Ti(0001) bonded to Ru-terminated RuSi(111) / ML-r²SCAN+rVV10 / interfacial spacing d: 1.8 Å
Al12 Ba6 O27 Sb2 in R3 / ML-r2SCAN / stiffness coefficient c13: 50 GPa
As1 S3 Sb1 in C2/m / ML-r²SCAN+rVV10 / ZPVE: 33 meV atom⁻¹
B2 Nb2 Ti1 in P4/mbm / ML-r2SCAN / interband ε_2 at 3 eV: 18